crystal & symmetry & functional & cohesive energy of the solid [eV/atom] \\
\hline
La$_6$Cd$_{23}$O & Fm$\bar{3}$m & ML-r2SCAN meta-GGA & 2.2 \\
Ta$_{10}$Cu$_8$Ge$_9$B$_2$ & P6$_3$/mcm & ML-r²SCAN+rVV10 & 6.0 \\
CsSe$_4$S$_5$ & P1 & ML-r²SCAN+rVV10 & 2.9 \\
BeGaAlO$_4$ & Imma & ML-r2SCAN meta-GGA & 5.8 \\
Sr$_3$TeO$_6$ & P2$_1$/c & ML-r2SCAN meta-GGA & 5.0 \\
TiSn$_2$S$_3$O$_3$ & Pbcn & ML-r2SCAN meta-GGA & 4.7 \\
Mg$_2$CdSr$_2$ & P3m1 & ML-r²SCAN+rVV10 & 1.9 \\
Ca$_2$PaTl$_2$GaS$_8$ & C2/m & ML-r²SCAN+rVV10 & 4.5 \\
La$_9$Sn$_3$N$_2$ & P$\bar{3}$m1 & ML-r2SCAN meta-GGA & 4.9 \\
Sr$_3$Zr$_2$Sn$_4$Sb$_4$ & P4mm & ML-r2SCAN meta-GGA & 3.8 \\
Ti$_4$Ga$_{13}$ & C2/m & ML-r2SCAN meta-GGA & 3.6 \\
Co$_3$Cu$_3$Ag$_{16}$ & C2/m & ML-r2SCAN meta-GGA & 3.1 \\
RbUZrTe5 & Pmma & ML-r²SCAN+rVV10 & 4.2 \\
Ca$_2$Mg$_2$Sc & Cmmm & ML-r2SCAN meta-GGA & 2.3 \\
BSr$_2$Ir$_6$Si$_2$As$_4$ & I4/mmm & ML-r2SCAN meta-GGA & 5.6 \\
Mg$_4$Au & I4$_1$/a & ML-r2SCAN meta-GGA & 2.3 \\